Estimates, from a fitted model

# ML-estimated band gap [eV]; ML-estimated energy of formation [eV/atom]; ML-estimated Debye temperature [K]
AlP0.1Sb0.9: 1.61 -0.30 304
Na0.46Tl0.04GePb1.75S4: 2.05 -0.58 194
YBiTe9W2: 0.33 -0.31 165
Si1.03Hg0.98Cu1.93Se3.2O0.8: 1.42 -0.56 212
ordered RbIn0.5Ga0.5Te2: 1.68 -0.82 145
Cu1.7Ni0.3O: 2.37 -0.68 209
KInSnSe0.3S3.7 (space group P2_1/c, monoclinic): 2.43 -0.88 184
TlLiTe2: 0.54 -0.52 136
BaGdAgSe3 (space group Cmcm): 2.12 -1.74 206
sodium zinc oxide Na6ZnO4: 3.40 -1.58 441
rubidium bismuth gadolinium sulfide Rb9Bi12.9Gd0.1S24: 1.30 -0.71 189
lithium nickel oxide Li0.1Ni0.9O: 3.82 -1.33 601
Cs2Sn3Bi2S10: 1.83 -0.68 191
thallium lead bromide TlPbBr3 (space group Cmcm, orthorhombic): 2.84 -0.96 109
calcium hafnium cadmium oxide Ca6Hf3CdO13: 5.11 -3.38 456
strontium cadmium oxide Sr0.41Cd0.59O: 2.93 -2.04 367